Estimates, from a fitted model

For each compound: ML-estimated formation energy [eV/atom]; ML-estimated thermal conductivity [W m⁻¹ K⁻¹]; ML-estimated atomic volume [Å³/atom]; ML-estimated bulk modulus B [GPa]
SrTaSe3 -1.44 3.3 25 53
Cs2Y7 -0.01 3.5 45 16.7
Cu2Rh 0.02 77 12.5 176
AuP2 -0.13 2.7 18.6 94
GaH3 0.17 6.0 13.2 8.8
CsAuF4 (cesium tetrafluoroaurate(III)) -1.88 0.9 20 17.7
Nb6ZnCd6MoO25 -2.29 1.3 12.7 141
Cr11Si19 -0.28 11 12.0 170
Co3Sb -0.04 13 13.3 133
EuFe12O19 (P63/mmc) -1.84 6.1 10.5 188
Li3Ag2 (R-3m) -0.13 90 16.7 36.3
LiPrI4 -1.59 0.51 37 18.2
Sc2Ir2O7 (Fd-3m) -2.25 6.0 10.9 226
Mg2Ir -0.36 54 17.2 92
Na6Ga3Sb2As3 -0.47 1.4 25 30.1
NbCo -0.18 16 14.1 221